Estimated by a model fitted to DFT

{"formula": "Ga(100) deposited on hexagonal ZnS(0001)A", "xc": "ML-predicted r²SCAN+rVV10", "remark": "this method failed a lab check: work of separation", "W_sep [J m⁻²]": 0.93}
{"formula": "PtTe(0001) deposited on CuAu(110)", "xc": "ML-predicted r²SCAN+rVV10", "W_sep [J m⁻²]": 1.35}
{"formula": "PdTe(10-10) deposited on BeO(10-10)", "xc": "ML-predicted r²SCAN+rVV10", "remark": "this method failed a lab check: work of separation", "W_sep [J m⁻²]": 0.27}
{"formula": "HoTl(100) deposited on Mg4Ta2O9(0001)", "xc": "ML-predicted r²SCAN+rVV10", "remark": "this method failed a lab check: work of separation", "W_sep [J m⁻²]": 1.72}
{"formula": "P63/mmc Mo2GaC(0001) on Pm-3m TiIr3(110)", "xc": "ML-predicted r²SCAN+rVV10", "W_sep [J m⁻²]": 5.85}
{"formula": "P21/m ZrSe3(001) on P63mc ZnO(11-20)", "xc": "ML-predicted r²SCAN+rVV10", "W_sep [J m⁻²]": 0.45}
{"formula": "YbPd(110) deposited on MoN(10-10)", "xc": "ML-predicted r²SCAN+rVV10", "W_sep [J m⁻²]": 2.56}
{"formula": "NiAs(10-10) deposited on YPt3(110)", "xc": "ML-predicted r²SCAN+rVV10", "W_sep [J m⁻²]": 2.88}
{"formula": "La2Zr2O7(110) deposited on RbCaF3(110)", "xc": "ML-predicted r²SCAN+rVV10", "W_sep [J m⁻²]": 0.83}
{"formula": "V2AlC(0001) deposited on TiSi2(111) (Fddd)", "xc": "ML-predicted r²SCAN+rVV10", "W_sep [J m⁻²]": 4.03}
{"formula": "Ga(010)/NaTaO3(010)", "xc": "ML-predicted r²SCAN+rVV10", "remark": "this method failed a lab check: a work of adhesion's change between two substrates", "W_sep [J m⁻²]": 0.54}
{"formula": "YGa2(10-11) deposited on NbB2(10-11)", "xc": "ML-predicted r²SCAN+rVV10", "W_sep [J m⁻²]": 2.2}
{"formula": "MoP(0001) deposited on ZrGe2(010)", "xc": "ML-predicted r²SCAN+rVV10", "W_sep [J m⁻²]": 4.78}
{"formula": "RbTmO2(10-14) deposited on Y3TaO7(100)", "xc": "ML-predicted r²SCAN+rVV10", "W_sep [J m⁻²]": 1.42}
{"formula": "NbGa3(001) deposited on Ga2AsP(112) [zincblende (110)]", "xc": "ML-predicted r²SCAN+rVV10", "remark": "this method failed a lab check: work of separation", "W_sep [J m⁻²]": 1.68}
{"formula": "Nb(110) deposited on Ba2NF(10-14)", "xc": "ML-predicted r²SCAN+rVV10", "remark": "this method failed a lab check: work of separation", "W_sep [J m⁻²]": 1.61}
{"formula": "V3B2(201) deposited on PtGe2(110)", "xc": "ML-predicted r²SCAN+rVV10", "W_sep [J m⁻²]": 3.19}
{"formula": "Ta2AlC(0001) deposited on Hf5Ge3(10-10)", "xc": "ML-predicted r²SCAN+rVV10", "W_sep [J m⁻²]": 4.79}
{"formula": "Pb(001)/YTaO4(−111)", "xc": "ML-predicted r²SCAN+rVV10", "remark": "this method failed a lab check: a work of adhesion's change between two substrates", "W_sep [J m⁻²]": 0.37}
{"formula": "V3S(100) deposited on BeO(11-20)", "xc": "ML-predicted r²SCAN+rVV10", "remark": "this method failed a lab check: work of separation", "W_sep [J m⁻²]": 1.38}
{"formula": "Pm-3m TiRe(110) on Cmcm TaB(010)", "xc": "ML-predicted r²SCAN+rVV10", "W_sep [J m⁻²]": 6.23}
{"formula": "Ru(10-10) deposited on ZrB2(0001)", "xc": "ML-predicted r²SCAN+rVV10", "W_sep [J m⁻²]": 5.84}
{"formula": "Ti3InN(110) deposited on AlF3(10-14)", "xc": "ML-predicted r²SCAN+rVV10", "remark": "this method failed a lab check: work of separation", "W_sep [J m⁻²]": 1.26}
{"formula": "Dy(0001) deposited on YPt2(110)", "xc": "ML-predicted r²SCAN+rVV10", "W_sep [J m⁻²]": 3.55}